Rough figures, taken from calculations and perturbed at random.

Here the migration barrier for 3D percolation for sodium diffusing interstitially in rocksalt MgO (1+ charge state) is given by approximate DFT (r2SCAN) as 0.37 eV.
For reference, the approximate PBE0 (6-/3-) level relative to the valence band maximum for a carbon atom occupying an aluminum lattice site adjacent to a zinc atom occupying an aluminum lattice site (C_Al–Zn_Al) in α-Al2O3 (R-3c) (remark: C_Al–Zn_Al(-3) has rearranged away from the named sites; the host may rearrange around C_Al–Zn_Al(-3); C_Al–Zn_Al(-6) has rearranged away from the named sites; the host may rearrange around C_Al–Zn_Al(-6); C_Al–Zn_Al(-6) may not be converged) is 6.60 eV.
Our approximate DFT (r2SCAN) estimate of the lowest energy found relative to the nearest-neighbour configuration for defects 4.97 Å apart in charge state 0 for a hafnium atom occupying an yttrium lattice site adjacent to a nitrogen atom occupying an oxygen lattice site (Hf_Y–N_O) in cubic Y2O3 (Ia-3) is 0.4 eV.
The approximate DFT (r2SCAN) value of the lowest energy found relative to the nearest-neighbour configuration for defects 3.85 Å apart in charge state +1 for As on Si's site next to Ge on Si's site in diamond cubic Si (Fd-3m) is about -0.22 eV.
For the ZnPtF6 (01-12)/InGaZnO4 (11-20) heterojunction, the approximate r2SCAN+rVV10 with HSE06 band edges valence band discontinuity ΔE_v (positive if higher in the film) is -1.7 eV.
